crystal	space group	case	theory	remark	result
Na(110) on a Si-terminated Mo3Si(110) (A15 type) substrate	-	-	ML-r2SCAN+rVV10	this method failed a lab check	interfacial work of separation 1.31 J/m²
amorphous Ag5In95	-	-	ML-r2SCAN+rVV10	a learned potential made the glass	density ρ 6.53 g/cm³
Y4Eu3O9	R3, no. 146	-	ML-r2SCAN	-	estimated bandgap 0.16 eV
Nb2O5	C2/c, no. 15	(1 0 1) surface plane	ML-r2SCAN	-	ionisation energy 7.68 eV
Hg0.6875Zn0.25Cd0.0625Te/Zn0.1875Mg0.8125Te on CdTe(110)	-	-	ML-HSE06+SOC	this method failed a lab check	conduction band offset of the second layer with respect to the first layer 1.53 eV
CuZrSiP	P4/nmm, no. 129	(0 0 1) surface plane	ML-RPBE	-	H adsorption energy (RPBE) -0.39 eV
Ag3K3As2	R-3m, no. 166	-	ML-r2SCAN and r2SCAN+rVV10	-	electronic dielectric constant 7.64
Co3Nb2Si4	Pbcn, no. 60	(1 1 0) surface plane	ML-r2SCAN	-	E_surf 2.29 J/m²
ordered Mg0.25Hg0.75Te	P-43m, no. 215	fluorine substituting for tellurium (F_Te)	ML-HSE06	further charges may be stable	(1+/0) charge transition level above the VBM 0.76 eV
Sc9Ge6Pd8S5	Immm, no. 71	-	ML-r2SCAN+rVV10	-	enthalpy of formation -1.27 eV atom⁻¹
Ti3SiC2/CdSe(0001) Schottky contact	-	-	ML-r2SCAN	-	interfacial energy -1.71 J/m²
FeTaO4	Cmmm	-	ML-r2SCAN+U	without LO-TO splitting	highest phonon wavenumber at q = 0 (without LO–TO splitting) 837 1/cm
Cu8Al8Sc7Pr	R-3m, no. 166	-	ML-r2SCAN	-	enthalpy of formation -0.43 eV atom⁻¹
Bi(0001) on a SiO2(111) (α-cristobalite structure) substrate	-	-	ML-r2SCAN+rVV10	this method failed a lab check	interfacial work of separation 0.31 J/m²
Bi4VCs2PO12	C2/m, no. 12	-	ML-r2SCAN	without LO-TO splitting	highest phonon wavenumber at q = 0 (without LO–TO splitting) 1039 1/cm
monolayer HfS2 in contact with Nb(110)	-	-	ML-r2SCAN+rVV10 with HSE06 band edges	this method failed a lab check	Schottky barrier height for electrons 0.44 eV
MgSiAs2	I-42d, no. 122	-	ML-r2SCAN	-	electronic dielectric constant 8.8
SnCdYPSe2	R-3m, no. 166	-	ML-HSE06	-	estimated bandgap 1.14 eV
Cr4Np3Sr8SbTe18O6	P-1, no. 2	-	ML-r2SCAN+U	without LO-TO splitting	highest phonon wavenumber at q = 0 (without LO–TO splitting) 531 1/cm
LuMnC2	Cmcm	(001) surface	ML-r2SCAN	-	workfunction 3.73 eV
SnNi9Ta2	P4/mmm, no. 123	-	ML-r2SCAN	-	modulus of rigidity (G) 97 GPa
BiInNbTaO7	Pnna, no. 52	vacancy on the tantalum sublattice (V_Ta), in the growth that favours it most	ML-r2SCAN with HSE06 band edges	further charges may be stable	defect formation energy E^f for a mid-gap Fermi level 2.43 eV
Ti2FeNiLi2O8	C2/m, no. 12	-	ML-r2SCAN+U	-	conduction-band effective mass 2.42 mₑ
CrBi3Te6	R3m, no. 160	-	ML-HSE06 with spin-orbit coupling	-	estimated bandgap 0.12 eV